Surrogate-model predictions

Within ML-predicted r2SCAN+rVV10, P6/mmm NdGa2(0001) on I41/amd Sn(101) is found to have an ideal work of separation of 2.12 J/m2.
Within ML-predicted r2SCAN+rVV10, P4/mmm FePt(001) on Pnma FeB(210) is found to have an ideal work of separation of 4.52 J/m2.
Within ML-predicted r2SCAN+rVV10, the Fm-3m AcH2 (111)/Fm-3m Cs2PbCl6 (111) interface (remark: this method failed a lab check: work of separation) is found to have an ideal work of separation of 2.61 J/m2.
the Cmcm Pd3Te2 (110)/P4/mmm PdHg (101) interface was studied in ML-predicted r2SCAN+rVV10, where its ideal work of separation equals 1.68 J/m2.
Within ML-predicted r2SCAN+rVV10, the Pm-3m LuMg (100)/P63/m Nb3Se4 (10-10) interface is found to have an ideal work of separation of 2.03 J/m2.
Within ML-predicted r2SCAN+rVV10, the P-3m1 CaCd2As2 (0001)/P-3m1 Pd3P2S8 (0001) interface is found to have an ideal work of separation of 0.19 J/m2.
Within ML-predicted r2SCAN+rVV10, Fd-3m LaNi2(110) on Fm-3m Rb2PtCl6(100) (remark: this method failed a lab check: work of separation) is found to have an ideal work of separation of 1.46 J/m2.
Within ML-predicted r2SCAN+rVV10, the Pm-3m MgPd (110)/R-3m SnSb2Te4 (0001) interface (remark: this method failed a lab check: work of separation) is found to have an ideal work of separation of 0.98 J/m2.
Zn(0001) on B-ended Mo2B(001) (CuAl2 structure) was studied in ML-predicted r2SCAN+rVV10 (remark: this method has passed no lab check, and failed one on pairs that react), where its ideal work of separation equals 2.32 J/m2.
the Fm-3m Co2MnAl (110)/Imma Ca3GeO (121) interface was studied in ML-predicted r2SCAN+rVV10 (remark: this method failed a lab check: work of separation), where its ideal work of separation equals 1.57 J/m2.
Fm-3m Ca(111) on Cmcm TiSi2(021) was studied in ML-predicted r2SCAN+rVV10, where its ideal work of separation equals 2.28 J/m2.
Ni (111) in contact with NiGe (011) was studied in ML-predicted r2SCAN+rVV10 (remark: this method has passed no lab check, and failed one on pairs that react), where its ideal work of separation equals 3.11 J/m2.
the R-3m RbTmS2 (10-11)/Fm-3m MgSe (100) interface was studied in ML-predicted r2SCAN+rVV10, where its ideal work of separation equals 0.34 J/m2.
the Fm-3m Pt (111)/R-3 ZnGeO3 (0001) interface was studied in ML-predicted r2SCAN+rVV10 (remark: this method failed a lab check: work of separation), where its ideal work of separation equals 1.32 J/m2.
Within ML-predicted r2SCAN+rVV10, P63/mmc Tc(0001) on Fm-3m Na2S(111) (remark: this method failed a lab check: work of separation) is found to have an ideal work of separation of 0.58 J/m2.
Cu (001) in contact with WSi2 (001) was studied in ML-predicted r2SCAN+rVV10 (remark: this method has passed no lab check, and failed one on pairs that react), where its ideal work of separation equals 3.38 J/m2.
the Pm-3m TiRu (110)/I41/amd Mo2N (001) interface was studied in ML-predicted r2SCAN+rVV10, where its ideal work of separation equals 4.18 J/m2.
Within ML-predicted r2SCAN+rVV10, Pt (111) in contact with OsB2 (110) (remark: this method has passed no lab check, and failed one on pairs that react) is found to have an ideal work of separation of 4.14 J/m2.
the P6/mmm LaGa2 (0001)/Pnma BaCu2Se2 (101) interface was studied in ML-predicted r2SCAN+rVV10 (remark: this method failed a lab check: work of separation), where its ideal work of separation equals 1.98 J/m2.
the Pnnm FeAs2 (101)/Fm-3m LaP (100) interface was studied in ML-predicted r2SCAN+rVV10, where its ideal work of separation equals 1.69 J/m2.
Fm-3m Th(111) on I4/mcm TiSb2(112) was studied in ML-predicted r2SCAN+rVV10, where its ideal work of separation equals 2.31 J/m2.
Within ML-predicted r2SCAN+rVV10, the P63/mmc Ti2AlC (0001)/P4/mmm CuAu (110) interface is found to have an ideal work of separation of 4.4 J/m2.
Within ML-predicted r2SCAN+rVV10, Cr (110) in contact with Nb2C (01−12) (remark: this method has passed no lab check, and failed one on pairs that react) is found to have an ideal work of separation of 3.64 J/m2.
Within ML-predicted r2SCAN+rVV10, the I4/mcm Mo2B (101)/P42/mnm GeO2 (100) interface (remark: this method failed a lab check: work of separation) is found to have an ideal work of separation of 2.48 J/m2.